Machine-learning estimates, not calculations

1. alpha-GaN, single Mg atom replacing Ga adjacent to a single As atom replacing Ga: estimated HSE06 binding energy of the pair in charge state +1 1.03 eV
2. HfO2 (Pca21), extra Be atom between lattice sites with Lu at a site normally held by Hf as its nearest neighbour: surrogate HSE06 binding energy of the neutral pair 3.47 eV
3. 4H-SiC, Fe at an interstitial site directly beside Sn on the Si sublattice: estimated HSE06 (remark: shallow levels aren't counted) thermodynamic charge transition level (+1/0) from the valence band 2.03 eV
4. monoclinic ZrO2, scandium on the zirconium site paired with a chromium interstitial: ML-estimated HSE06 pair binding energy (Sc_Zr(0) + Cr_i(+3) → Sc_Zr–Cr_i(+3)) 0.66 eV